However they are worded, all statements below give machine-learned estimates of the named method's results, not calculations or measurements. Some random noise has been added.

ML-estimated HSE06 predicts the binding energy E_b (neutral defects, positive if bound) for interstitial Mo next to interstitial Pt in diamond cubic Si (Fd-3m) to be 1.3 eV.
What does ML-estimated r2SCAN+rVV10 give for the work of adhesion (energy per area to part the interface into relaxed surfaces, leaving the impurity where the energy is lower) of a layer of CoAl (110) on a substrate of Ta-ended TaN (10-11) (tungsten carbide type) with Mg at a coverage of 0.38 ML sandwiched between them (remark: this method has passed no lab check, and failed one on pairs that react)? about 2.2 J m-2.
Estimated segregation energy per dopant atom for K (bcc) on Si (111) with an extra Au atom between lattice sites at the interface (remark: an idealized interface) (ML-estimated r²SCAN): about -3.11 eV.
In ML-estimated HSE06, the cluster binding energy (isolated neutral vacancy and dopants minus the neutral cluster) associated with a vacancy decorated with one Se and two Te on adjacent substitutional sites in diamond cubic Si (Fd-3m) is 8.3 eV.
For the Au (111)/rutile-structured IrO2 (110) stack with 2.5 Cl atoms per square nanometre between the layers (remark: this method has passed no lab check, and failed one on pairs that react), the work of separation (relaxed, with the impurity staying on whichever surface gives the lower energy) at the ML-estimated r2SCAN+rVV10 level of theory is 1.21 J m-2.
System: the Ca (001)-on-rhenium diboride-structured ReB2 (11-20) interface carrying 8.9 atoms of B per square nanometre (remark: not checked against measurements); functional: ML-estimated r²SCAN; relaxed separation work: 2.8 J m-2.
We report the ML-estimated r2SCAN+rVV10 relaxed adhesion energy (work per area to split the interface, minimized over which surface keeps the impurity) for Cu (001) deposited over F at a dose of 1.2e15 cm^-2 on TaN (001) (rock salt type) (remark: this method has passed no lab check, and failed one on pairs that react) as about 1.0 J m-2.
[ML-estimated r²SCAN] The solute segregation energy (energy with the dopant at its preferred interface site less that with it in the semiconductor) for the amorphous TiO2/Ge (001) interface with Zr at an interstitial site (remark: an idealized interface; a learned potential made the glass) is -6.6 eV.
ML-estimated HSE06 predicts the binding energy E_b for neutral pair from neutral constituents (positive if bound) for Ti_Si-Liᵢ in Si to be about 1.0 eV.
In ML-estimated HSE06, the association energy (neutral defects, positive = bound) associated with the complex formed by a vacant O site and a Pd interstitial defect in rhombohedral perovskite lanthanum aluminate is 4.08 eV.
The ML-estimated r2SCAN+rVV10 result for the relaxed work of separation (cost per unit area of detaching the film, with the impurity on the more favourable face) of Sn (100)/B-type pentoxide-structured Ta2O5 (100) with a sheet density of 1.2e15 C atoms per cm² between film and substrate (remark: this method failed a lab check: a work of adhesion's change between two substrates) is 0.6 J m-2.
For a vacant site bordered by one Ge in substitutional positions in Si after capturing an extra B atom between lattice sites (remark: all defects neutral), the interstitial trapping energy expected from ML-estimated HSE06 is about 7.40 eV.
The short answer is that the ML-estimated r²SCAN bulk-to-interface transfer energy (dopant energy at the best interface site minus that in the semiconductor) for a single Li interstitial sitting between the LaZn film and the Si (001) surface (remark: an idealized interface) is -0.3 eV.
This section concerns an extra Cl atom between lattice sites at the interface that Si (001) forms with Ta2AlC (remark: an idealized interface), whose minimum segregation energy (interface minus semiconductor interior, at the most favourable site) in ML-estimated r²SCAN is -2.55 eV.
